Q: What does ML-r²SCAN+rVV10 shifted to the HSE06 gap give for Mn4In4O5S5 [Cm]?
A: The refractive index at 589 nm is 2.51.

Task: estimate the ML-r²SCAN+U shifted to the HSE06 gap result for Gd5MnZnMo3O18 [P2_1].
Answer: refractive index at 589 nm 2.46

Task: estimate the ML-r²SCAN shifted to the HSE06 gap result for Ca4SnF10 [R-3m].
Answer: refractive index at 589 nm 1.61

Q: What does ML-r²SCAN shifted to the HSE06 gap give for Al2SiGe2H2O10 [P1]?
A: The refractive index at 589 nm is 1.68.

Q: What does ML-r²SCAN+rVV10 shifted to the HSE06 gap give for Zn2OSe [P21]?
A: The refractive index at 589 nm is 2.56.

Q: What does ML-r²SCAN shifted to the HSE06 gap give for Na2MgPd2F8 [Cc]?
A: The refractive index at 589 nm is 1.61.

Task: estimate the ML-r²SCAN shifted to the HSE06 gap result for Ca2BeAsBrO4 [P2_1/m].
Answer: refractive index at 589 nm 1.89

Task: estimate the ML-r²SCAN shifted to the HSE06 gap result for Ra8Y4CuW3O24 [I4/mmm].
Answer: refractive index at 589 nm 2.10

Q: What does ML-r²SCAN shifted to the HSE06 gap give for K3VO(TeO3)(O2)2 [Cm]?
A: The refractive index at 589 nm is 1.77.

Q: What does ML-r²SCAN shifted to the HSE06 gap give for MgSm4PtO8 [Cmmm]?
A: The refractive index at 589 nm is 2.16.

Q: What does ML-r²SCAN+rVV10 shifted to the HSE06 gap give for C28H34F8O4As2 [P-1]?
A: The refractive index at 589 nm is 1.70.

Task: estimate the ML-r²SCAN+rVV10 shifted to the HSE06 gap result for BaCa2Br6 [P-31m].
Answer: refractive index at 589 nm 1.75

Task: estimate the ML-r²SCAN shifted to the HSE06 gap result for AgRuF4 [C2/c].
Answer: refractive index at 589 nm 2.03

Task: estimate the ML-r²SCAN shifted to the HSE06 gap result for Ba2VN3 [C2/c].
Answer: refractive index at 589 nm 2.85

Q: What does ML-r²SCAN shifted to the HSE06 gap give for CsTaB2O6 [Pmn2_1]?
A: The refractive index at 589 nm is 1.78.

Q: What does ML-r²SCAN+rVV10 shifted to the HSE06 gap give for Lu2H6Se3O3 [C2]?
A: The refractive index at 589 nm is 2.17.

Q: What does ML-r²SCAN shifted to the HSE06 gap give for SrB2S4 [Cc]?
A: The refractive index at 589 nm is 2.25.

Task: estimate the ML-r²SCAN shifted to the HSE06 gap result for Ca3ScAlSb4 [P2_1].
Answer: refractive index at 589 nm 4.22

Q: What does ML-r²SCAN shifted to the HSE06 gap give for Rb2NaFeH6 [P-3m1]?
A: The refractive index at 589 nm is 1.66.

Q: What does ML-r²SCAN+rVV10 shifted to the HSE06 gap give for Pd14H42CdN4O16 [C2]?
A: The refractive index at 589 nm is 2.68.

Q: What does ML-r²SCAN shifted to the HSE06 gap give for GdAg5Bi2Se4S3 [P-1]?
A: The refractive index at 589 nm is 3.94.

Task: estimate the ML-r²SCAN shifted to the HSE06 gap result for LuAgPbF6 [P4_2nm].
Answer: refractive index at 589 nm 1.63

Task: estimate the ML-r²SCAN shifted to the HSE06 gap result for YbEr7Cu14Pd2O32 [P1].
Answer: refractive index at 589 nm 3.24

Q: What does ML-r²SCAN+rVV10 shifted to the HSE06 gap give for Sc2In2AsSe7 [C2]?
A: The refractive index at 589 nm is 3.71.